Output of a DFT surrogate

When InP0.875Sb0.125/In0.5625Al0.4375As0.625P0.375 on InP0.9375Sb0.0625(110) is calculated with ML-HSE06+SOC (remark: this method failed a lab check), the VBO (first layer − the second layer) is 0.19 eV. When the In<sub>0.6875</sub>Ga<sub>0.3125</sub>As<sub>0.4375</sub>Sb<sub>0.5625</sub>/In<sub>x</sub>Al<sub>1−x</sub>As (x = 0.875) interface grown on InP(001) is calculated with ML-HSE06+SOC (remark: this method failed a lab check), the VBO (first layer − the second layer) is 0.67 eV. When the In<sub>x</sub>Al<sub>1−x</sub>As (x = 0.9375)/In<sub>0.5</sub>Ga<sub>0.5</sub>P<sub>0.5</sub>Sb<sub>0.5</sub> interface grown on AlSb(001) is calculated with ML-HSE06+SOC (remark: this method failed a lab check), the VBO (first layer − the second layer) is -0.27 eV. When the GaAs/Al<sub>x</sub>Ga<sub>1−x</sub>As (x = 0.1875) interface grown on InP(001) is calculated with ML-HSE06+SOC (remark: this method failed a lab check), the VBO (first layer − the second layer) is 0.11 eV. When the ZnO/Mg<sub>0.125</sub>Cd<sub>0.125</sub>Zn<sub>0.75</sub>O interface grown on GaN(0001) is calculated with ML-HSE06+SOC (remark: this method failed a lab check), the VBO (first layer − the second layer) is 0.06 eV. When the Hg<sub>0.375</sub>Zn<sub>0.625</sub>S<sub>0.625</sub>Te<sub>0.375</sub>/Ge interface grown on In<sub>0.5</sub>Al<sub>0.5</sub>P(110) is calculated with ML-HSE06+SOC (remark: this method failed a lab check), the VBO (first layer − the second layer) is -0.75 eV. When the In<sub>0.1875</sub>Al<sub>0.125</sub>Ga<sub>0.6875</sub>As/AlAs interface grown on AlAs<sub>0.5</sub>P<sub>0.5</sub>(001) is calculated with ML-HSE06+SOC (remark: this method failed a lab check), the VBO (first layer − the second layer) is 0.61 eV. We ran ML-HSE06+SOC on the In<sub>x</sub>Al<sub>1−x</sub>P (x = 0.125)/AlAs<sub>1−x</sub>P<sub>x</sub> (x = 0.25) interface grown on MgS(110) (remark: this method failed a lab check) and found that its VBO (first layer − the second layer) is -0.26 eV. We ran ML-HSE06+SOC on the AlAs<sub>1−x</sub>P<sub>x</sub> (x = 0.375)/Al<sub>0.375</sub>Ga<sub>0.625</sub>As<sub>0.0625</sub>P<sub>0.9375</sub> interface grown on GaAs(001) (remark: this method failed a lab check) and found that its VBO (first layer − the second layer) is -0.20 eV. We ran ML-HSE06+SOC on the Zn<sub>0.5625</sub>Cd<sub>0.4375</sub>S<sub>0.6875</sub>Se<sub>0.3125</sub>/Cd<sub>0.125</sub>Mg<sub>0.875</sub>S<sub>0.9375</sub>Se<sub>0.0625</sub> interface grown on ZnSe(001) (remark: this method failed a lab check) and found that its VBO (first layer − the second layer) is 0.94 eV. When Al0.3125Ga0.6875P0.6875Sb0.3125/InAs on Ge(110) is calculated with ML-HSE06+SOC (remark: this method failed a lab check), the VBO (first layer − the second layer) is -0.38 eV. We ran ML-HSE06+SOC on In0.375Ga0.625As0.5Sb0.5/AlSb on InAs(001) (remark: this method failed a lab check) and found that its VBO (first layer − the second layer) is 0.19 eV. When the Si<sub>1−x</sub>Ge<sub>x</sub> (x = 0.125)/Si<sub>1−x</sub>Ge<sub>x</sub> (x = 0.59375) interface grown on Si(001) is calculated with ML-HSE06+SOC (remark: this method failed a lab check), the VBO (first layer − the second layer) is -0.49 eV. When the In<sub>0.0625</sub>Al<sub>0.125</sub>Ga<sub>0.8125</sub>As/GaAs<sub>1−x</sub>P<sub>x</sub> (x = 0.5) interface grown on In<sub>0.25</sub>Ga<sub>0.75</sub>As(001) is calculated with ML-HSE06+SOC (remark: this method failed a lab check), the VBO (first layer − the second layer) is 0.02 eV. We ran ML-HSE06+SOC on the Si<sub>1−x</sub>Ge<sub>x</sub> (x = 0.15625)/Si<sub>1−x</sub>Ge<sub>x</sub> (x = 0.3125) interface grown on Si<sub>0.5</sub>Ge<sub>0.5</sub>(001) (remark: this method failed a lab check) and found that its VBO (first layer − the second layer) is -0.07 eV. We ran ML-HSE06+SOC on the GaP/In<sub>x</sub>Ga<sub>1−x</sub>As (x = 0.3125) interface grown on GaAs(001) (remark: this method failed a lab check) and found that its VBO (first layer − the second layer) is -0.41 eV. We ran ML-HSE06+SOC on the ZnSe/Zn<sub>x</sub>Mg<sub>1−x</sub>Se (x = 0.75) interface grown on InP(001) (remark: this method failed a lab check) and found that its VBO (first layer − the second layer) is 0.24 eV. We ran ML-HSE06+SOC on GaAs0.25P0.75/In0.1875Ga0.8125As0.625P0.375 on In0.875Al0.125As(001) (remark: this method failed a lab check) and found that its VBO (first layer − the second layer) is 0.00 eV. We ran ML-HSE06+SOC on the GaAs/GaAs<sub>1−x</sub>P<sub>x</sub> (x = 0.5) interface grown on AlAs<sub>0.5</sub>P<sub>0.5</sub>(001) (remark: this method failed a lab check) and found that its VBO (first layer − the second layer) is 0.30 eV. When ZnS0.125Te0.875/MgSe on ZnSe(001) is calculated with ML-HSE06+SOC (remark: this method failed a lab check), the VBO (first layer − the second layer) is 1.92 eV. We ran ML-HSE06+SOC on In0.125Al0.875As/GaAs on Al0.5Ga0.5As(001) (remark: this method failed a lab check) and found that its VBO (first layer − the second layer) is -0.45 eV. We ran ML-HSE06+SOC on the Zn<sub>x</sub>Cd<sub>1−x</sub>Se (x = 0.375)/Al<sub>0.4375</sub>Ga<sub>0.5625</sub>As<sub>0.3125</sub>Sb<sub>0.6875</sub> interface grown on GaSb(001) (remark: this method failed a lab check) and found that its VBO (first layer − the second layer) is -1.12 eV. We ran ML-HSE06+SOC on the InSb/Hg<sub>0.375</sub>Cd<sub>0.625</sub>Se<sub>0.5625</sub>Te<sub>0.4375</sub> interface grown on CdTe(110) (remark: this method failed a lab check) and found that its VBO (first layer − the second layer) is 0.67 eV. When In0.875Al0.125P/AlAs0.4375Sb0.5625 on InSb(110) is calculated with ML-HSE06+SOC (remark: this method failed a lab check), the VBO (first layer − the second layer) is -0.21 eV.